formula & symmetry & functional & remark & highest phonon wavenumber at q = 0 (without LO–TO splitting) [cm^-1] \\
\hline
O3 Ra1 & Aea2, no. 41 & ML-r2SCAN & without LO-TO splitting & 913 \\
Ra5Nb2O10 & Cmc21 & ML-r²SCANh & without LO-TO splitting & 795 \\
Ca3 Ni1 O9 Ta2 & P-3m1, no. 164 & ML-r²SCAN+U & without LO-TO splitting & 890 \\
Hf1 S3 Sn1 & Pnma, no. 62 & ML-r²SCAN+rVV10 & without LO-TO splitting & 348 \\
Co3 Fe6 Ge2 Sn7 & P6mm, no. 183 & ML-r2SCAN & without LO-TO splitting & 299 \\
CaBiCS4 & C2/m & ML-r²SCAN+rVV10 & without LO-TO splitting & 1070 \\
Nb1 O5 V1 & P4/n, no. 85 & ML-r2SCAN & without LO-TO splitting & 1006 \\
Bi4 O20 Si1 W4 & I41/a, no. 88 & ML-r2SCAN & without LO-TO splitting & 975 \\